According to ML-r²SCAN+rVV10, 1L α-In2Se3 (octahedral In down) on an Ag(110) electrode has a W_ad (unrelaxed) of 0.91 J m⁻². According to ML-r²SCAN, As dissolved in W at 650 K has a ΔG_seg at grain boundaries of -1.86 eV. According to ML-r²SCAN+rVV10, triclinic F10H8KRb (P-1, No. 2) has a modulus of rigidity of 6.8 GPa. According to ML-r²SCAN with HSE06 band edges, NbAl3 on SiGe(110) (remark: this method failed a lab check) has a φ_Bn of 0.59 eV. At the ML-r²SCAN+rVV10 level, a monoclinic Al2O3(100)/monoclinic Cu2SiS3(010) stack (remark: this method failed a lab check) shows an interface separation energy of 0.41 J m⁻². At the ML-r²SCAN level, monoclinic AuBi3Ni (C2/m, No. 12) shows an incompressibility of 59 GPa. At the ML-HSE level, monoclinic CLaS2 (C2/c, No. 15) shows a predicted energy band gap of 2.22 eV. At the ML-r²SCAN+rVV10 with HSE06 band edges level, Fm-3m Au(111) on I-4 ZnAl2Te4(100) (remark: this method failed a lab check) shows a φ_Bn of 1.33 eV. At the ML-r²SCAN+rVV10 level, InGeTe3 (C2/m) (at 300 K) shows a monoisotopic lattice thermal conductivity of 1.49 W m-1 K-1. According to ML-r²SCAN, non-crystalline Mg0.59Si0.33Y0.04La0.04Ox (remark: a learned potential made the glass) has a formation energy per atom (ΔE_f) of -3.01 eV atom⁻¹. According to ML-r²SCAN with hybrid band edges, an a-Ti0.9Sr0.1O1.9 gate dielectric on 1L MoS2 (remark: a learned potential made the glass; this method failed a lab check) has a conduction-band offset ΔE_c (insulator relative to the semiconductor) of 0.84 eV. According to ML-r²SCAN with HSE06 band edges, Y incorporated on the Al sublattice in cubic AlGeLi (F-43m, No. 216) (remark: further charges may be stable) has a charge-state transition level (−1/0) referenced to the VBM of 0.69 eV.